These calculated values have been blurred a little, so none is exact.

The entry for diffusion of niobium-site cobalt via niobium vacancies in bcc Nb records the approximate r²SCAN energy required to form a vacancy as about 2.84 eV.
Checked the approximate r²SCAN energy required to form a vacancy for Ta migration by the vacancy mechanism in Nb (Im-3m, bcc, on Nb's site, paired with a vacancy of Nb) and got 2.90 eV.
With approximate r²SCAN, the energy required to form a vacancy for diffusion of copper-site niobium via copper vacancies in fcc Cu is about 1.25 eV.
According to approximate r²SCAN, the energy required to form a vacancy for diffusion of molybdenum-site gallium via molybdenum vacancies in bcc Mo equals 3.04 eV.
Approximate r²SCAN predicts the energy required to form a vacancy for diffusion of platinum-site titanium via platinum vacancies in fcc Pt (remark: The lowest form has the vacancy as far from the guest as the definition allows, so they may repel, and be kept together only by the definition) to be 0.36 eV.
The entry for vanadium migration by the vacancy mechanism in Ni (Fm-3m, fcc, on Ni's site, paired with a vacancy of Ni) records the approximate r²SCAN energy required to form a vacancy as 1.7 eV.
If approximate r²SCAN is used for Co migration by the vacancy mechanism in Ru (P63/mmc, hcp, on Ru's site, paired with a vacancy of Ru), the resulting energy required to form a vacancy is 2.69 eV.
